Surrogate-model predictions for materials that may not exist.

lutetium copper oxide (LuCu7O12) [Im-3] by ML-r2SCAN and HSE06 → ε(0) 34
Mo3Ga intermetallic [Pm-3n], V(Mo) migration, path: the easiest by ML-r2SCAN on a learned potential's paths → migration energy ΔE_m 1.6 eV
barium silver aluminum fluoride (BaAg2AlF8) [P-1] by ML-DFT (r2SCAN) → shear elastic modulus 17 GPa
Al2Ge3N4 [Pca21] by ML-DFT (r2SCAN) → ε(0) 10
LiCrZrS4 [Imma], Zr migration by the interstitial mechanism, charge: 1, path: the easiest by ML-HSE06 on a learned potential's paths → migration energy ΔE_m 1.2 eV
N3Ta/a-ZrO2 interface by ML-DFT (r2SCAN) (remark: a learned potential made the glass; this method failed a lab check) → gate electrode EWF 4.1 eV
barium zinc oxide (Ba3ZnO4) [R-3c], K-on-Ba substitution by an ML model of the study of a defect (r2SCAN, against HSE06's band edges, with one trapped carrier's self-interaction removed) (remark: further charges may be stable) → defect formation energy for a midgap Fermi level, minimized over the allowed atomic chemical potentials -0.7 eV
Ag6Ge4Hf6P12S [I-43m] by ML-hybrid DFT (HSE06) → estimated band-gap energy 0.8 eV
silver gallium oxide (AgGaO2) [R-3m], N-on-O substitution by ML-hybrid DFT (HSE06) (remark: further charges may be stable) → (-/0) level relative to the valence band maximum 0.7 eV
Zn3PoBi2As12 [C2/c] by ML-r2SCAN+U → electron effective mass 0.22 m_0
amorphous Ge28Sb23Se28Te21 by ML-hybrid DFT (HSE06) (remark: a learned potential made the glass) → estimated bandgap without tail states 1.4 eV
Sr4CaNiMo2O12 [C2/m] by ML-GW (G₀W₀@r2SCAN) → estimated band-gap energy 2.9 eV